A fitted model's guesses

crystal & space group & method & small-sphere absorption in water over the 400–700 nm range [μm²/μm³] \\
\hline
As$_2$Rh$_5$P & Pbam & ML-r2SCAN meta-GGA & 12 \\
La$_4$Pt$_2$Cu$_5$ & P2/m & ML-r2SCAN meta-GGA & 20 \\
MnCu$_3$Al$_2$ & P4/mmm & ML-r2SCAN meta-GGA & 15 \\
Fe$_2$AuSn$_2$ & I4$_1$/amd & ML-r2SCAN meta-GGA & 14 \\
LaInSnGe & Pmmm & ML-r2SCAN meta-GGA & 15 \\
SrCu$_2$Nb$_2$Al & Cmcm & ML-r2SCAN meta-GGA & 16 \\
Y$_4$Mg$_3$Cu$_2$ & P2/m & ML-r2SCAN meta-GGA & 24 \\
Co$_3$Ni$_{21}$Ag$_8$ & Pnnm & ML-r2SCAN meta-GGA & 18 \\
La2Co2SbSi & P4mm & ML-r2SCAN meta-GGA & 16 \\
Co$_5$GeAs$_{48}$Au$_{22}$ & R$\bar{3}$m & ML-r2SCAN meta-GGA & 10 \\
Al4Sm3TbLaBa3 & P63/mmc, no. 194 & ML-r2SCAN meta-GGA & 19 \\
Zr$_7$Mn$_{12}$NbSi$_{14}$C$_{14}$ & Fm$\bar{3}$m & ML-r2SCAN meta-GGA & 12 \\
Ti4AlC2Sn & P2 & ML-r2SCAN meta-GGA & 14 \\
BaLa4Ac3Te8 & R-3m & ML-r2SCAN+rVV10 & 17 \\
Fe3CoB2 & Fdd2 & ML-r2SCAN meta-GGA & 14 \\
Th$_{24}$Ta$_8$MoS$_3$ & P$\bar{3}$ & ML-r2SCAN meta-GGA & 13 \\
Mg2CuTiO6 & I4/mmm & ML-r2SCAN meta-GGA & 23 \\
Sc$_{13}$Zr$_3$ & Amm2 & ML-r2SCAN meta-GGA & 17 \\
SrTm2Ta10Ga6Sn2 & P6/mmm & ML-r2SCAN meta-GGA & 14 \\
La$_3$GaCu & Pmmn & ML-r2SCAN meta-GGA & 18 \\
Mg$_2$Cr$_3$In$_3$Ga$_{15}$Rh & Cm & ML-r2SCAN meta-GGA & 9 \\
Sc$_3$Fe$_2$Co$_4$Ni$_3$Ge$_6$ & Amm2 & ML-r2SCAN meta-GGA & 15 \\
Sr6Zn9CuIr2 & C222 & ML-r2SCAN meta-GGA & 25 \\
Mo2AlB2 & P4/mbm & ML-r2SCAN meta-GGA & 8.2 \\
Y3Ga11 & Immm & ML-r2SCAN meta-GGA & 10 \\
Fe$_2$BNi$_3$ & Cmmm & ML-r2SCAN meta-GGA & 14 \\
Rh$_3$Tl$_2$O$_2$ & R$\bar{3}$m & ML-r2SCAN meta-GGA & 19 \\
La3Ni2In & P-3m1 & ML-r2SCAN meta-GGA & 16 \\
La$_3$Pd$_2$Zn$_2$Ga$_4$ & Immm & ML-r2SCAN meta-GGA & 20 \\
Ta$_6$CoGa$_2$ & P$\bar{6}$2m & ML-r2SCAN meta-GGA & 12 \\
Ba$_2$YAlAu & P4/mmm & ML-r2SCAN meta-GGA & 29 \\
La2RuSbN & P4/mmm & ML-r2SCAN meta-GGA & 18 \\